Estimated by a model fitted to DFT

Crystal & Method & Remark & Work per unit area to separate the interface into two free surfaces [J m⁻²] \\
\hline
P6/mmm HfB2(10-11) on P-3m1 Ta2C(01-11) & ML-predicted r2SCAN+rVV10 & - & 4.05 \\
LaTe(100) (Fm-3m) on top of AlGaAs2(001) (P-4m2) [zincblende (100)] & ML-predicted r2SCAN+rVV10 & this method failed a lab check: work of separation & 1.2 \\
P63/mmc Os(10-10) on R-3m Ba2NF(10-14) & ML-predicted r2SCAN+rVV10 & this method failed a lab check: work of separation & 2.07 \\
P4/mbm V3B2(201) on Pnma LaYO3(100) & ML-predicted r2SCAN+rVV10 & this method failed a lab check: work of separation & 2.36 \\
YGa2(0001) (P6/mmm) on top of TiSi2(010) (Cmcm) & ML-predicted r2SCAN+rVV10 & - & 3.12 \\
I41/amd YSi2(001) on Fm-3m NaCl(100) & ML-predicted r2SCAN+rVV10 & this method failed a lab check: work of separation & 0.38 \\
Im-3m Ta(110) on P21/m ZrTe3(10-1) & ML-predicted r2SCAN+rVV10 & - & 2.44 \\
YGe(001) (Cmcm) on top of Ta3AlC2(0001) (P63/mmc) & ML-predicted r2SCAN+rVV10 & - & 3.08 \\